Properties predicted by machine learning for real and hypothetical materials (not calculations).

We ran ML-r2SCAN on AuTi4SC2 (No. 187) and found that its unscreened plasma frequency is 2.9 eV.

When the interface of MgS0.25Se0.625Te0.125 with ZnSe0.5Te0.5 grown on InP(001) is calculated with ML-HSE06 with spin–orbit coupling (remark: this method failed a lab check), the ΔEv (MgS0.25Se0.625Te0.125 relative to ZnSe0.5Te0.5) is -1.0 eV.

When the (103) surface of Ba5Sn2O9 (I4/mmm) is calculated with ML-r2SCAN, the VBM depth below vacuum is 3.6 eV.

We ran ML-r2SCAN+rVV10, without spin-orbit coupling, averaged at 300 K, over all directions on lithium hafnium zirconium sulfide (Li4HfZr2S8) (No. 5) and found that its average effective mass of holes is 0.9 m_e.

We ran ML-r2SCAN+U on a neutral missing copper atom in lithium magnesium copper oxide (LiMg21Cu4O26) (No. 123) (in the copper-rich limit) and found that its ΔEf is 1.2 eV.

When a-HfSiO4 with a NiMg overlayer is calculated with ML-r2SCAN (remark: a learned potential made the glass), the unrelaxed work of separation is 1.3 J/m².

When a neutral missing nitrogen atom in silver iridium nitride (AgIr7N16) (No. 1) (in the nitrogen-rich limit) is calculated with ML-PBEsol, the ΔEf is 0.1 eV.

We ran ML-r2SCAN+rVV10 on LaY3Se6 (P21) and found that its electron effective mass m* is 0.7 m_e.

When an a-Zn0.6Hf0.4O1.4/GaN gate stack is calculated with ML-r2SCAN with hybrid band edges (remark: a learned potential made the glass; this method failed a lab check), the conduction band offset (CBO, Zn0.6Hf0.4O1.4 relative to GaN) is 0.7 eV.

We ran ML-PBEsol on In2Cr9N8 (P-1) and found that its estimated E_gap is 0.0 eV.

When the (10-12) surface of hafnium titanium germanide (Hf2Ti3Ge3) (No. 193) is calculated with ML-r2SCAN, the workfunction is 4.1 eV.

We ran ML-r2SCAN on HgBe2Te3 (Fdd2) and found that its hole effective mass is 0.5 m_e.

We ran ML-r2SCAN+rVV10 with HSE06 band edges on 1L MoSe2 in contact with TiN (100) (remark: this method failed a lab check) and found that its n-type barrier height is 0.2 eV.

When dilithium tungstate (No. 227) (at a temperature of 300 K) is calculated with ML-r2SCAN+U, the isotopically pure lattice thermal conductivity is 2.8 W/mK.

We ran ML-r2SCAN on Na6Be8O11 (P-1) and found that its clamped-ion dielectric permittivity ε(∞) is 2.5.

We ran ML-r2SCAN on NiBa2Ru intermetallic (No. 11) and found that its bulk modulus B0 is 23 GPa.